Surrogate-model predictions

garnet Y3Al5O12 in Ia-3d, interstitial Sb (Sb_i) diffusion, q = +5 by surrogate DFT-HSE06 → migration barrier 2.01 eV
hexagonal lanthanum sesquioxide in P-3m1, interstitial Ta (Ta_i) diffusion, q = +1 by estimated DFT-HSE06 → migration barrier 1.43 eV
bixbyite scandium sesquioxide in Ia-3, interstitial Pt (Pt_i) diffusion, q = +2 by ML-DFT-r2SCAN → migration barrier 1.79 eV
polar orthorhombic hafnium(IV) oxide in Pca21, migration of the Ba_Hf–V_Hf pair, q = -6 by surrogate DFT-r2SCAN → migration barrier 3 eV
W in Im-3m, B migration by the vacancy mechanism, bcc, on W's site, paired with a vacancy of W by estimated DFT-r2SCAN → migration barrier 1.79 eV
3C-carborundum in F-43m, migration of the S_C–V_C pair, q = -1 by ML-predicted DFT-r2SCAN → migration barrier 3.79 eV
rock-salt magnesium monoxide in Fm-3m, migration of the Re_Mg–V_Mg pair, q = +3 by estimated DFT-r2SCAN → migration barrier 3.53 eV
ZrO2 in P42/nmc, Sb migration by the interstitial mechanism, tetragonal, charge +3 by estimated DFT-HSE06 → migration barrier 1.92 eV
rutile tin(IV) oxide in P42/mnm, migration of the Be_Sn–V_Sn pair, q = -6 by ML-estimated DFT-r2SCAN → migration barrier 1.92 eV
TiO2 in P42/mnm, Mn migration by the interstitial mechanism, rutile, charge +3 by ML-DFT-r2SCAN → migration barrier 1.04 eV
AlN in P63mc, Re migration by the vacancy mechanism, wurtzite, on Al's site, paired with a vacancy of Al, charge +1 by ML-DFT-r2SCAN → migration barrier 3.13 eV
tetragonal strontium titanium trioxide in I4/mcm, interstitial H (H_i) diffusion, q = -1 by ML-estimated DFT-HSE06 → migration barrier 1.09 eV
β-gallium sesquioxide in C2/m, interstitial Ni (Ni_i) diffusion, q = 0 by estimated DFT-r2SCAN → migration barrier 0.27 eV
diamond-cubic carbon in Fd-3m, interstitial As (As_i) diffusion, q = -1 by ML-estimated DFT-r2SCAN → migration barrier 5 eV
Si in Fd-3m, W migration by the interstitial mechanism, diamond-cubic, charge -1 by estimated DFT-r2SCAN → migration barrier 1.42 eV
corundum aluminum(III) oxide in R-3c, interstitial Pd (Pd_i) diffusion, q = +4 by surrogate DFT-r2SCAN → migration barrier 4.32 eV
zinc-blende ZnTe in F-43m, interstitial Au (Au_i) diffusion, q = -1 by ML-estimated DFT-r2SCAN → migration barrier 0.72 eV
zinc-blende boron monoarsenide in F-43m, interstitial Mo (Mo_i) diffusion, q = 0 by ML-DFT-r2SCAN → migration barrier 2.68 eV
Y2O3 in Ia-3, Te migration by the interstitial mechanism, bixbyite, charge +6 by surrogate DFT-r2SCAN → migration barrier 2.78 eV
rhombohedral lanthanum aluminium oxide in R-3c, interstitial Pd (Pd_i) diffusion, q = +2 by ML-estimated DFT-r2SCAN → migration barrier 2.28 eV
rhombohedral lithium metatantalate in R3c, interstitial In (In_i) diffusion, q = +3 by estimated DFT-HSE06 → migration barrier 2.11 eV
TaN in P-6m2, Ru migration by the vacancy mechanism, WC-type, on N's site, paired with a vacancy of N by ML-DFT-r2SCAN → migration barrier 4.91 eV
zinc-blende indium monophosphide in F-43m, migration of the K_In–V_In pair, q = -5 by ML-DFT-r2SCAN → migration barrier 2.14 eV
bulk 2H-tungsten(IV) selenide in P63/mmc, interstitial Bi (Bi_i) diffusion, q = +1 by estimated DFT-r2SCAN → migration barrier 1.36 eV
zinc-blende aluminium arsenide in F-43m, interstitial W (W_i) diffusion, q = +2 by ML-predicted DFT-r2SCAN → migration barrier 1.3 eV
fluorite-type nickel disilicide in Fm-3m, migration of the Ga_Si–V_Si pair by estimated DFT-r2SCAN → migration barrier 1.76 eV